# Machine-learning estimates for materials that may not exist

With ML-r2SCAN, we obtain for SSeSr2 in R-3m a mean lattice thermal conductivity with one isotope of each element at 300 K by the Boltzmann equation in r2SCAN of 8.1 W/(m K). Calculations on Ba3CaRu2O9 in P-3m1 (at 300 K) with ML-r2SCAN yield an isotopically pure lattice thermal conductivity of 4.7 W/(m K). Calculations on CdGa2O4 in I-4 with ML-r2SCAN yield a mean lattice thermal conductivity with one isotope of each element at 300 K by the Boltzmann equation in r2SCAN of 7.4 W/(m K). Calculations on CuVS2 in R3m with ML-r2SCAN yield a mean lattice thermal conductivity with one isotope of each element at 300 K by the Boltzmann equation in r2SCAN of 4.5 W/(m K). With ML-r2SCAN+rVV10, we obtain for AlKSb2Sn in P3m1 (absolute temperature 300 K) an isotopically pure lattice thermal conductivity of 2.92 W/(m K). Calculations on Cs4NiPtSb4 in P21 (absolute temperature 300 K) with ML-r2SCAN+rVV10 yield an isotopically pure lattice thermal conductivity of 0.34 W/(m K). Calculations on MgAl2GeN4 in Pc with ML-r2SCAN yield a mean lattice thermal conductivity with one isotope of each element at 300 K by the Boltzmann equation in r2SCAN of 92 W/(m K). Calculations on NbO4S3Sm3 in Pna21 (absolute temperature 300 K) with ML-r2SCAN yield an isotopically pure lattice thermal conductivity of 2.45 W/(m K). With ML-r2SCAN, we obtain for BaO5Sb2Zn in I-4c2 a mean lattice thermal conductivity with one isotope of each element at 300 K by the Boltzmann equation in r2SCAN of 1.40 W/(m K). With ML-r2SCAN, we obtain for LaMgO4Y in Pnma a mean lattice thermal conductivity with one isotope of each element at 300 K by the Boltzmann equation in r2SCAN of 3.8 W/(m K). With ML-r2SCAN+rVV10, we obtain for OSeW in R-3 (temperature: 300) a mean lattice thermal conductivity with one isotope of each element at 300 K by the Boltzmann equation in r2SCAN of 38 W/(m K). Calculations on NaCaFeAs2Se6 in P21/c (at 300 K) with ML-r2SCAN+rVV10 yield an isotopically pure lattice thermal conductivity of 0.60 W/(m K). Calculations on Br3Ti in P63/mcm (absolute temperature 300 K) with ML-r2SCAN+U+rVV10 yield an isotopically pure lattice thermal conductivity of 3.3 W/(m K). With ML-r2SCAN+U, we obtain for CrBiCu2O6 in R3 (at 300 K) an isotopically pure lattice thermal conductivity of 4.6 W/(m K). Calculations on MgZnTeSe in R3m with ML-r2SCAN yield a mean lattice thermal conductivity with one isotope of each element at 300 K by the Boltzmann equation in r2SCAN of 15.6 W/(m K). Calculations on O16TeWZr6 in P-4 with ML-r2SCAN yield a mean lattice thermal conductivity with one isotope of each element at 300 K by the Boltzmann equation in r2SCAN of 2.84 W/(m K).